ML-DFT (r2SCAN) predicts that orthorhombic ThRh₅As₂ in Immm, orthorhombic has a bulk elastic modulus of 192 GPa.
ML-DFT (r2SCAN) gives the HfPd₃–Cd₂SeTe(001) interface an interfacial energy σ of 1.03 J m-2.
ML-HSE06+SOC gives In0.125Al0.6875Ga0.1875N/Al0.5Ga0.5N on GaN(0001) (remark: this method failed a lab check) a CBM of Al₀.₅Ga₀.₅N relative to In₀.₁₂₅Al₀.₆₈₇₅Ga₀.₁₈₇₅N of 0.19 eV.
ML-hybrid DFT (HSE06) gives a (102)-oriented defect chalcopyrite zinc aluminum selenide surface (from the bulk band edges) an ionisation energy of 7.15 eV.
ML-DFT (r2SCAN) predicts that V3Ca on amorphous Al2O3 (remark: a learned potential made the glass) has a rigid work of separation of 2.49 J m-2.
ML-DFT (r2SCAN) predicts that hexagonal LuSc₂FeRu₄ in P6̄2m, hexagonal has a modulus of elasticity in shear of 52 GPa.
ML-r2SCAN+rVV10 predicts that a KI(100)/NbO₂(101) stack (remark: this method failed a lab check) has a work of separation (WoS) of 0.48 J m-2.
ML-r2SCAN+rVV10 predicts that monoclinic Sr₃TaO₆ in P2₁/c, monoclinic has a bulk elastic modulus of 110 GPa.
ML-DFT (r2SCAN) gives amorphous barium lanthanum phosphorus oxide (Ba₀.₈₇La₀.₀₇P₀.₀₆O₁.₁₂₅) (remark: a learned potential made the glass) a static relative permittivity εr of 17.9.
ML-DFT (r2SCAN) predicts that the (110) surface of LaNiPdSbP in P4/nmm has a WF of 3.84 eV.
ML-DFT (r2SCAN) predicts that the largely disordered VNi–ZrO₂ interface, with 2 interfacial O atoms per nm² (remark: a learned potential made the glass; this method failed a lab check) has an EWF of 3.97 eV.
ML-DFT (r2SCAN) predicts that ScHf7O16 in Fm-3m has a modulus of elasticity in shear of 104 GPa.
an ML model of the study of a defect (r2SCAN+rVV10, against HSE06's band edges) gives a Zn dopant on a Cd site in rhombohedral CdAlSbS in R3m, rhombohedral (remark: further charges may be stable) a defect formation energy for a midgap Fermi level, minimized over the allowed atomic chemical potentials of 0.35 eV.
ML-DFT (r2SCAN) gives tetragonal SrRh₂Ge₄ in P4/mmm, tetragonal a room-temperature resistivity of 35.7 micro-ohm cm.
ML-DFT (r2SCAN) predicts that hexagonal Mg₅Pd₃ in P6̄2m, hexagonal has a free-carrier plasma frequency of 5.74 eV.
ML-r2SCAN+rVV10 predicts that amorphous Se-As-Si (42 at.% As and 11 at.% Si, balance Se) (remark: a learned potential made the glass) has a gravimetric density of 4.08 g/cm^3.